Machine-learning estimates, not calculations

Q: What does ML-predicted r²SCAN+rVV10 give for ZnIn2Te4 (100) with a SnSe (010) [Cmcm] overlayer?
A: The ideal work of separation (W_sep) is 0.26 J/m².

Q: What does ML-predicted r²SCAN+rVV10 give for ScGe (010) with a TbZn (100) overlayer?
A: The ideal work of separation (W_sep) is 2.2 J/m².

Task: estimate the ML-predicted r²SCAN+rVV10 result for TbN (100) with a Nb21S8 (100) overlayer (remark: this method failed a lab check: work of separation).
Answer: ideal work of separation (W_sep) 2.45 J/m²

Q: What does ML-predicted r²SCAN+rVV10 give for CuBr (110) with a Ru5Si3 (110) overlayer (remark: this method failed a lab check: work of separation)?
A: The ideal work of separation (W_sep) is 1.75 J/m².

Q: What does ML-predicted r²SCAN+rVV10 give for Co2Al9 (001) with a Mo2N (001) overlayer?
A: The ideal work of separation (W_sep) is 3.46 J/m².

Task: estimate the ML-predicted r²SCAN+rVV10 result for Zn(0001) on ZrSiO4(100) (zircon structure) (remark: this method failed a lab check: a work of adhesion's change between two substrates).
Answer: separation work 0.57 J/m²

Q: What does ML-predicted r²SCAN+rVV10 give for Bi2Ti4O11 (201) with a Pt (111) overlayer (remark: this method failed a lab check: work of separation)?
A: The ideal work of separation (W_sep) is 1.02 J/m².

Q: What does ML-predicted r²SCAN+rVV10 give for Fd-3m HfW2(111) on F-43m ErAuSn(110) (remark: this method failed a lab check: work of separation)?
A: The ideal work of separation (W_sep) is 3.59 J/m².

Q: What does ML-predicted r²SCAN+rVV10 give for BaMgF4 (010) with a KSmS2 (10-14) overlayer?
A: The ideal work of separation (W_sep) is 0.7 J/m².

Q: What does ML-predicted r²SCAN+rVV10 give for RuAs2 (001) with a ZnSnP2 (101) overlayer?
A: The ideal work of separation (W_sep) is 1.66 J/m².

Task: estimate the ML-predicted r²SCAN+rVV10 result for MgGeAs2 (001) with a Cu3Sn (001) overlayer (remark: this method failed a lab check: work of separation).
Answer: ideal work of separation (W_sep) 1.51 J/m²

Q: What does ML-predicted r²SCAN+rVV10 give for β-W (100) with a NbSe2 (0001) overlayer?
A: The ideal work of separation (W_sep) is 2.27 J/m².